ZrGe₂/AlGaAs₂(001) contact | ML-r2SCAN | interface energy: 0.2 J m⁻²
orthorhombic CsPbTlF₆ [Imma, No. 74] | ML-r2SCAN | average electron effective mass: 1.3 m₀
monoclinic ZrNbAlGe₃ [C2, No. 5] | ML-r2SCAN | incompressibility: 136 GPa
hexagonal Ta₃V₂P₃ [P6₃/mcm, No. 193], (0001)-oriented surface | an ML model of the study of adsorption in HSE06 (starting from r²SCAN's structures) | adsorption energy E_ads of N at the HSE06 level: -2.1 eV